Surrogate-model predictions

| Crystal | Method | Remark | W_sep [J m-2] |
|---|---|---|---|
| cubic RuAl(110) grown on cubic TmAu(110) | ML-predicted r2SCAN+rVV10 | - | 3.4 |
| P4/mmm CoPt(101) on R-3m KBiS2(10-14) | ML-predicted r2SCAN+rVV10 | this method failed a lab check: work of separation | 1.53 |
| rhombohedral KLaO₂(101̄4) grown on rhombohedral GeTe(112̄0) | ML-predicted r2SCAN+rVV10 | - | 0.48 |
| orthorhombic ScGe(001) grown on cubic V(111) | ML-predicted r2SCAN+rVV10 | - | 3.5 |
| orthorhombic Nb₃B₄(001) grown on orthorhombic Cu₃PSe₄(010) | ML-predicted r2SCAN+rVV10 | this method failed a lab check: work of separation | 2.98 |
| cubic InSb(110) grown on orthorhombic BaMgF₄(010) | ML-predicted r2SCAN+rVV10 | - | 0.21 |
| hexagonal CrSb(101̄0) grown on orthorhombic BaCO₃(001) | ML-predicted r2SCAN+rVV10 | this method failed a lab check: work of separation | 0.32 |
| Ba(110)/SrO(001) | ML-predicted r2SCAN+rVV10 | this method failed a lab check: a work of adhesion's change between two substrates | 0.45 |
| tetragonal Ti₄O₅(101) grown on cubic Yb(111) | ML-predicted r2SCAN+rVV10 | - | 2.3 |
| cubic TiN(100) grown on hexagonal PtSb(101̄1) | ML-predicted r2SCAN+rVV10 | - | 1.93 |
| cubic LaCd(110) grown on cubic Th(100) | ML-predicted r2SCAN+rVV10 | - | 1.75 |
| cubic MgAg(100) grown on cubic Fe(110) | ML-predicted r2SCAN+rVV10 | - | 2.8 |
| hexagonal Zn(0001) grown on cubic MgPd(110) | ML-predicted r2SCAN+rVV10 | - | 1.89 |
| cubic V₃Si(110) grown on cubic Ag(110) | ML-predicted r2SCAN+rVV10 | - | 3.02 |
| Fm-3m CaS(100) on I41/amd ThCl4(001) | ML-predicted r2SCAN+rVV10 | - | 0.41 |
| orthorhombic K₂Se₃(110) grown on monoclinic LaVO₄(001) | ML-predicted r2SCAN+rVV10 | - | 0.55 |
| cubic CdS(110) grown on cubic Y₃Al₅O₁₂(110) | ML-predicted r2SCAN+rVV10 | - | 1.32 |
| cubic Sr₃SnO(100) grown on rhombohedral IrF₃(101̄4) | ML-predicted r2SCAN+rVV10 | this method failed a lab check: work of separation | 3.64 |
| trigonal PtSe₂(0001) grown on tetragonal FePt(001) | ML-predicted r2SCAN+rVV10 | - | 2.06 |
| Pm-3n Mo3Ge(100) on P42/mnm TaO2(100) | ML-predicted r2SCAN+rVV10 | - | 2.49 |
| cubic TiN(100) grown on orthorhombic V₂B₃(111) | ML-predicted r2SCAN+rVV10 | - | 2.54 |
| tetragonal Zr₃Te(110) grown on cubic PrMg(110) | ML-predicted r2SCAN+rVV10 | - | 2.31 |
| tetragonal TaNi₂(001) grown on GaSe(0001) (P6̄m2) | ML-predicted r2SCAN+rVV10 | this method failed a lab check: work of separation | 1.24 |
| orthorhombic ZrTe₅(010) grown on cubic BeTe(111)B | ML-predicted r2SCAN+rVV10 | this method failed a lab check: work of separation | 0.21 |